Output of a DFT surrogate (not calculations)

* cubic NiCuPtAl [F-43m]: ML-r2SCAN meta-GGA Debye temperature 269 K
* YPd4 [I4/m]: ML-r2SCAN meta-GGA Debye temperature 286 K